Machine-learning estimates for known or invented materials (not calculations):

Within ML-TASK, monoclinic Li3La2BH3N5 (P21/c) is found to have a predicted band gap of 3.10 eV.
Within ML-r²SCAN, trigonal SrNbVO6 (P3) is found to have a static dielectric constant of 20.1.
orthorhombic PdSi2 (Pnnm) was studied in ML-r2SCAN+rVV10, where its bulk modulus equals 143 GPa.
Within ML-r²SCAN, PdIn on ZnTe(001) is found to have an interface energy of 0.77 J/m².
monoclinic ordered Ga1.5Al0.5Se3 (P2/m) (at 300 K) was studied in ML-r2SCAN+rVV10, where its isotopically pure lattice thermal conductivity equals 2.71 W/(m K).
Within ML-r2SCAN+rVV10 with HSE06 band edges, the fcc Au (110)/orthorhombic Ca2Si (001) contact (remark: this method failed a lab check) is found to have an electron barrier of 0.62 eV.
Within ML-r²SCAN, amorphous Si49Nb27La24 oxynitride with 12% N (remark: a learned potential made the glass) is found to have a static dielectric constant of 13.5.
Within an ML model of a learned potential, a-Ga–Ge–Sb–Te–Se (12 at.% Ga, 21 at.% Ge, 25 at.% Sb, 16 at.% Te and 26 at.% Se) is found to have a density of 5.29 g/cm³.
Within ML-r2SCAN+rVV10, the interface between In (101) and N-terminated Ta2N (−12−11) (remark: this method failed a lab check) is found to have a work of separation of 1.88 J/m².
CrGeCaO6 (P42nm) was studied in ML-r2SCAN+U (remark: without LO-TO splitting), where its highest zone-center phonon equals 819 cm-1.
Within ML-HSE06, monoclinic La6MgWC2 (C2/m) is found to have a predicted band gap of 0.00 eV.
K2Tl2Ge2Se5O4 (P21) was studied in ML-r2SCAN+rVV10, where its shear modulus equals 9.7 GPa.
monoclinic CaBe(SiO3)2(010) surface (Pc) was studied in ML-r²SCAN, where its ionization potential equals 6.91 eV.
Within ML-r2SCAN+rVV10, orthorhombic RaCdSiS4 (Ama2) is found to have a static dielectric constant of 8.6.
Within ML-r²SCAN, hexagonal InCr3Te3 (P63/m) is found to have an electronic permittivity of 14.0.
trigonal Bi4SnTe7 (P-3m1) was studied in ML-r2SCAN and r2SCAN+rVV10, where its static dielectric constant equals 110.
The (10-10) surface of Hf2Ti6SnIr6 (P-3m1) was studied in ML-r²SCAN, where its surface energy equals 1.94 J/m2.
trigonal SrSnGe(0001) surface (P-3m1) was studied in ML-r²SCAN, where its work function equals 2.22 eV.
amorphous Hf47Sc32La21 oxide was studied in ML-r2SCAN+rVV10 (remark: a learned potential made the glass), where its Young's modulus equals 124 GPa.
Within ML-r²SCAN, a-Ge–Si–Se–S (43 at.% Ge, 16 at.% Si, 21 at.% Se and 20 at.% S) (remark: a learned potential made the glass) is found to have a static dielectric constant of 14.2.
monoclinic ScNbO4 (010) with a rock-salt TbAs (100) overlayer was studied in ML-r2SCAN+rVV10 (remark: this method failed a lab check), where its work of separation equals 0.91 J/m².
Within ML-r2SCAN+rVV10 with HSE06 band edges, the 1L-SnSe2/TiS2 interface (remark: this method failed a lab check) is found to have an electron barrier of 0.75 eV.
Within ML-r²SCAN, trigonal CsMgF3(10-10) surface (P31) (from the bulk band edges) is found to have an ionization potential of 7.27 eV.
Within ML-r²SCAN, a VZn/a-Al2O3 stack, with 4.5 interfacial O atoms per nm² (remark: a learned potential made the glass) is found to have a unrelaxed work of separation of 2.12 J/m².
orthorhombic Gd2HfO5(111) surface (Pnma) was studied in ML-r²SCAN, where its adsorption energy of OH by r2SCAN equals 0.90 eV.
Within ML-r2SCAN+rVV10 with HSE06 band edges, the interface between Rh (111) and La2SiO5 (−101) is found to have an electron barrier of 3.21 eV.
I4/mmm Ca2ZnN2(110) on F-43m InP(100), fit 2 was studied in ML-r2SCAN+rVV10 with HSE06 band edges, where its valence offset (film less substrate) equals -0.42 eV.
Within ML-r²SCAN, amorphous SiO2/HfO2 with an oxide layer of 75% Na and 25% Nd (remark: a learned potential made the glass; this method failed a lab check; the HfO2 is largely crystalline) is found to have a threshold shift of -1.378 V.
Within ML-HSE06, triclinic CuInAsO3I (P-1) is found to have a predicted band gap of 2.36 eV.
Within ML-r²SCAN, rhombohedral MnPd4Al3(01-15) surface (R-3m) is found to have a work function of 4.40 eV.
Within ML-r2SCAN+rVV10 with HSE06 band edges, Fm-3m K2PdCl6(110) on I4/mcm SrS2(112) is found to have a valence offset (film less substrate) of -1.83 eV.
Within ML-r2SCAN+rVV10, a neutral Mn monovacancy in hexagonal W3MnS8 (P-6m2) (Mn-rich) is found to have a formation energy of 5.02 eV.